## MnInReO7 (Cmc21, #36), at 300 K
ML-r2SCAN+U results
isotopically pure lattice thermal conductivity: 4.2 W/(m K)